Estimated by a model fitted to DFT

ML-estimated r2SCAN gives Al substituting Zr and migrating via a Zr vacancy in the -5 charge state in monoclinic ZrO2 a hopping barrier for long-range diffusion of 2.25 eV. ML-predicted HSE06 gives Be on In's site next to P on In's site in bixbyite In2O3 (space group Ia-3) (remark: shallow levels aren't counted) a thermodynamic +2/+1 level above the valence band of 0.78 eV.